{"compound": "HfO2-La2O3-Al2O3 glass (17.1 mol% La2O3 and 14.5 mol% Al2O3, balance HfO2)", "method": "ML-r2SCAN with HSE06's shift", "remark": "a learned potential made the glass; this method failed a lab check", "estimated band gap energy by the Tauc method [eV]": 5.61}